Values estimated by a neural network for materials that may not exist (not simulated directly):

Q: What does ML-DFT (r2SCAN) give for Ca₂Sr₃F₆ (space group R3̄c)?
A: The R at λ = 633 nm is 37.2 %.

Task: estimate the ML-DFT (r2SCAN) result for Hf₄Ti₁₆Ga₃Ir₁₅ (space group P3̄m1).
Answer: R at λ = 633 nm 54.7 %

Q: What does ML-DFT (r2SCAN) give for La₂VAl₃ (space group R3̄m)?
A: The R at λ = 633 nm is 59.2 %.

Task: estimate the ML-DFT (r2SCAN) result for Y₄PdCu (space group C2/c).
Answer: R at λ = 633 nm 55.9 %

Task: estimate the ML-DFT (r2SCAN) result for BaSrAu₁₀ (space group Pmmm).
Answer: R at λ = 633 nm 59.4 %

Task: estimate the ML-DFT (r2SCAN) result for Mg₂RhCu₂ (space group C2/m).
Answer: R at λ = 633 nm 61.5 %

Task: estimate the ML-DFT (r2SCAN) result for TiAl₄Zn (space group F4̄3m).
Answer: R at λ = 633 nm 63.5 %

Q: What does ML-r²SCAN+rVV10 give for Si2Te (space group P4/nmm)?
A: The R at λ = 633 nm is 39.3 %.